Estimates, from a fitted model

For each compound: ML-estimated atomic volume [Å³]; ML-estimated room-temperature thermal conductivity [W m⁻¹ K⁻¹]; ML-estimated bulk modulus [GPa]
KNa8Ga3As6 25 1.2 29.5
SrC0.9Al0.1O3 12.7 1.3 64
Y12Co6Sn 24 1.3 56
YAgGe 20 2.4 93
Sr9NdNb4Ru2O23 13.6 1.3 128
CeTl3As2O8 17.2 1.2 46.2
Zn6Mn5O16 9.9 3.3 193
Zn3Sn3Se9S4N 27 1.0 27.6
Y3TlP2S2O8 15.7 1.8 80
NaSrSbS4 26 1.1 27.6
Cd2CoWO6 (P21/c, no. 14) 11.7 2.3 157
CPSe 24 5.0 10.4
Fe2GeC10Cl2O10 18.0 3.7 20.5
RbAlH2 21 2.9 15.3
Cs5YCdI 63 0.50 6.4
SrLi2SiS4 20 2.3 47.1
CdSi4TeH9Br2Cl3 (P21/c, no. 14) 19.5 1.0 11.1
KSr4FeN2Cl5 24 1.4 41.6
Zr0.64Hf0.36Se0.9 19.9 3.1 121
Cs2Sb3CuI8 42 0.30 14.6
Gd6Ni 30 3.6 39.2
Eu3Al4Pd4 21 17 76
LaBi2O4F 16.0 1.4 84
KCrAsO4F 13.9 2.8 62
Al3Sb2H14O15F3 8.7 2.1 48.2
Cs3Nb5O14 16.3 1.4 77
Sr0.665Ba0.285O 18.1 2.8 86
Bi3S3O4F19 14.5 0.72 20.6
InMo7 16.1 33 232
La3PO 24 13 79
Rb2PtBr6 32 0.65 13.9
Rb2TiF6 16.4 1.6 24.2